Machine-learning estimates, not calculations

tetragonal Pd4Se(001) covered by cubic Laves phase YRh2(100) by estimated r2SCAN+rVV10 → work of interfacial separation 4.5 J m-2
tetragonal CoSn2(100) covered by B2 PrCd(110) by estimated r2SCAN+rVV10 → work of interfacial separation 1.9 J m-2
cubic Mo3Ga(100) covered by tetragonal Co2B(101) by estimated r2SCAN+rVV10 → work of interfacial separation 4.5 J m-2
cubic MgS(100) covered by tetragonal Ni2B(101) by estimated r2SCAN+rVV10 (remark: this method failed a lab check: work of separation) → work of interfacial separation 1.2 J m-2
L12 ScRh3(110) covered by cubic YZn(100) by estimated r2SCAN+rVV10 → work of interfacial separation 4.2 J m-2
hexagonal ZrNi3(0001) covered by cubic VH2(111) by estimated r2SCAN+rVV10 → work of interfacial separation 3.2 J m-2
I4/mmm TaNi2(001) on P-6m2 WN(10-10) by estimated r2SCAN+rVV10 → work of interfacial separation 3.1 J m-2
Fm-3m Pt(111) on Cmc21 BaMgF4(010) by estimated r2SCAN+rVV10 (remark: this method failed a lab check: work of separation) → work of interfacial separation 0.5 J m-2
CoAl(110) deposited on WO3(−101) by estimated r2SCAN+rVV10 (remark: this method failed a lab check: a work of adhesion's change between two substrates) → work of separation (WoS) 1.1 J m-2
orthorhombic In4Se3(100) covered by orthorhombic SrCaGe(001) by estimated r2SCAN+rVV10 → work of interfacial separation 1.3 J m-2
monoclinic XeF3(10-1) covered by tetragonal TiAl(001) by estimated r2SCAN+rVV10 (remark: this method failed a lab check: work of separation) → work of interfacial separation 7.4 J m-2
cubic NbO(100) covered by cubic Laves phase YRh2(100) by estimated r2SCAN+rVV10 → work of interfacial separation 3.6 J m-2
tetragonal Cu2ZnGeSe4(101) covered by orthorhombic FeAl6(100) by estimated r2SCAN+rVV10 (remark: this method failed a lab check: work of separation) → work of interfacial separation 1.5 J m-2
monoclinic ScTaO4(010) covered by cubic ZrRu(111) by estimated r2SCAN+rVV10 (remark: this method failed a lab check: work of separation) → work of interfacial separation 1.9 J m-2
rhombohedral KYS2(10-14) covered by face-centered cubic Pt(110) by estimated r2SCAN+rVV10 (remark: this method failed a lab check: work of separation) → work of interfacial separation 2.1 J m-2
trigonal Sm2O2S(01-11) covered by body-centered cubic K(100) by estimated r2SCAN+rVV10 (remark: this method failed a lab check: work of separation) → work of interfacial separation 0.4 J m-2
cubic ZnSe(111)A covered by rhombohedral Ba2NF(01-12) by estimated r2SCAN+rVV10 → work of interfacial separation 0.6 J m-2
P63/mmc Cr2AlC(0001) on P-1 Mg2V2O7(001) by estimated r2SCAN+rVV10 (remark: this method failed a lab check: work of separation) → work of interfacial separation 1.9 J m-2
Ag(111) on Si3N4(0001) (α-silicon nitride structure) by estimated r2SCAN+rVV10 (remark: this method failed its lab check) → work of separation (WoS) 0.8 J m-2
cubic Ni3Ge(100) covered by L12 Ni3Si(100) by estimated r2SCAN+rVV10 → work of interfacial separation 6.1 J m-2
cubic ZnSe2(110) covered by body-centered cubic W(110) by estimated r2SCAN+rVV10 (remark: this method failed a lab check: work of separation) → work of interfacial separation 2.9 J m-2
Fm-3m ScS(100) on P4mm BaTiO3(100) by estimated r2SCAN+rVV10 (remark: this method failed a lab check: work of separation) → work of interfacial separation 1.5 J m-2
P-6m2 ZrTe(11-20) on P-3m1 Pd3P2S8(0001) by estimated r2SCAN+rVV10 (remark: this method failed a lab check: work of separation) → work of interfacial separation 0.8 J m-2
fcc Cu(111) covered by monoclinic Cu6Sn5(001) by estimated r2SCAN+rVV10 → work of interfacial separation 2.4 J m-2
cubic YZn(110) covered by monoclinic ZrTe3(001) by estimated r2SCAN+rVV10 → work of interfacial separation 1.5 J m-2
cubic PtAl(110) covered by B2 ThTe(111) by estimated r2SCAN+rVV10 → work of interfacial separation 3.3 J m-2
tetragonal CaHI(001) covered by pyrite CoS2(100) by estimated r2SCAN+rVV10 (remark: this method failed a lab check: work of separation) → work of interfacial separation 0.3 J m-2
cubic NaCl(100) covered by hexagonal Ti2AlC(0001) by estimated r2SCAN+rVV10 (remark: this method failed a lab check: work of separation) → work of interfacial separation 0.6 J m-2
tetragonal K2PdCl4(111) covered by hexagonal Zr(10-10) by estimated r2SCAN+rVV10 (remark: this method failed a lab check: work of separation) → work of interfacial separation 2.3 J m-2
Sr(111) deposited on Sr2TiO4(001) by estimated r2SCAN+rVV10 (remark: this method failed a lab check: a work of adhesion's change between two substrates) → work of separation (WoS) 0.8 J m-2
P63/mcm Hf5Al3N(10-10) on I4mm Pb2ZrTiO6(100) [perovskite (110)] by estimated r2SCAN+rVV10 (remark: this method failed a lab check: work of separation) → work of interfacial separation 2.8 J m-2
Pbam Bi2Al4O9(100) on Ia-3 La2O3(110) by estimated r2SCAN+rVV10 → work of interfacial separation 1.2 J m-2